# Values estimated by a neural network for real and hypothetical materials (not simulated directly)

At the ML-r2SCAN meta-GGA level, LaMgSi2 (P4/mmm) (remark: without LO-TO splitting) shows a highest-frequency Γ mode without LO–TO splitting of 372 cm^-1.
According to ML-PBE0, triclinic Ba₄Mg₂Si₆O₁₂C₃N₈ (P1̄, #2) (remark: without LO-TO splitting) has a highest-frequency Γ mode without LO–TO splitting of 2166 cm^-1.
According to ML-r2SCAN meta-GGA, cubic FeMn₃ (Pm3̄m, #221) (remark: without LO-TO splitting) has a highest-frequency Γ mode without LO–TO splitting of 269 cm^-1.
According to ML-r²SCAN+U, triclinic KMo₂P₄O₁₄ (P1̄, #2) (remark: without LO-TO splitting) has a highest-frequency Γ mode without LO–TO splitting of 1254 cm^-1.
According to ML-r2SCAN meta-GGA, tetragonal Ta₃CsO₈ (I4̄2d, #122) (remark: without LO-TO splitting) has a highest-frequency Γ mode without LO–TO splitting of 951 cm^-1.
According to ML-r2SCAN meta-GGA, Ag2Ti4O9 (P-3c1) (remark: without LO-TO splitting) has a highest-frequency Γ mode without LO–TO splitting of 779 cm^-1.
According to ML-r²SCAN+U+rVV10, monoclinic VTaO₅ (P2₁/c, #14) (remark: without LO-TO splitting) has a highest-frequency Γ mode without LO–TO splitting of 1070 cm^-1.
At the ML-r²SCAN+rVV10 level, tetragonal ordered Sr₀.₅Ca₀.₅Se (P4̄2₁m, #113) (remark: without LO-TO splitting) shows a highest-frequency Γ mode without LO–TO splitting of 209 cm^-1.
According to ML-r²SCAN+rVV10, monoclinic Cd₃Y₂Te₆ (C2/m, #12) (remark: without LO-TO splitting) has a highest-frequency Γ mode without LO–TO splitting of 177 cm^-1.
At the ML-r2SCAN meta-GGA level, trigonal Bi₃Pb₂Ti₃Cs (P3̄m1, #164) (remark: without LO-TO splitting) shows a highest-frequency Γ mode without LO–TO splitting of 225 cm^-1.
At the ML-r2SCAN meta-GGA level, tetragonal SnTl₂O₄ (P4₂/mbc, #135) (remark: without LO-TO splitting) shows a highest-frequency Γ mode without LO–TO splitting of 622 cm^-1.
At the ML-r²SCAN+rVV10 level, monoclinic HgMg₅S₆ (C2/c, #15) (remark: without LO-TO splitting) shows a highest-frequency Γ mode without LO–TO splitting of 357 cm^-1.
According to ML-r2SCAN meta-GGA, cubic AlIrFeHf (F4̄3m, #216) (remark: without LO-TO splitting) has a highest-frequency Γ mode without LO–TO splitting of 294 cm^-1.
At the ML-r2SCAN meta-GGA level, Rb3Lu(BO3)2 (P21/c) (remark: without LO-TO splitting) shows a highest-frequency Γ mode without LO–TO splitting of 1347 cm^-1.
According to ML-r2SCAN meta-GGA, trigonal Nb₂GaNaO₄ (P3̄m1, #164) (remark: without LO-TO splitting) has a highest-frequency Γ mode without LO–TO splitting of 669 cm^-1.
According to ML-r2SCAN meta-GGA, Na2SO4 (R-3) (remark: without LO-TO splitting) has a highest-frequency Γ mode without LO–TO splitting of 1165 cm^-1.
At the ML-r2SCAN meta-GGA level, monoclinic BeZn₃B₆O₁₃ (C2/m, #12) (remark: without LO-TO splitting) shows a highest-frequency Γ mode without LO–TO splitting of 1200 cm^-1.
At the ML-r²SCAN+U level, trigonal AlInCrF₆ (P312, #149) (remark: without LO-TO splitting) shows a highest-frequency Γ mode without LO–TO splitting of 576 cm^-1.
According to ML-r²SCAN+U, monoclinic Ga₂Zr₃Mg₃Ca₆O₂₁ (P2₁, #4) (remark: without LO-TO splitting) has a highest-frequency Γ mode without LO–TO splitting of 863 cm^-1.
According to ML-PBE0, hexagonal LaInO₃ (lanthanum indium oxide) (P6₃cm, #185) (remark: without LO-TO splitting) has a highest-frequency Γ mode without LO–TO splitting of 617 cm^-1.
At the ML-r2SCAN meta-GGA level, AgScO2 (C2/m) (remark: without LO-TO splitting) shows a highest-frequency Γ mode without LO–TO splitting of 633 cm^-1.
At the ML-r²SCAN+rVV10 level, tetragonal ordered CaTe₀.₇₅S₀.₂₅ (P4/mmm, #123) (remark: without LO-TO splitting) shows a highest-frequency Γ mode without LO–TO splitting of 244 cm^-1.
According to ML-r2SCAN meta-GGA, cubic Cr₄InAuTe₈ (F4̄3m, #216) (remark: without LO-TO splitting) has a highest-frequency Γ mode without LO–TO splitting of 235 cm^-1.
At the ML-r²SCAN+rVV10 level, C12H8CoN10 (C2/m) (remark: without LO-TO splitting) shows a highest-frequency Γ mode without LO–TO splitting of 3311 cm^-1.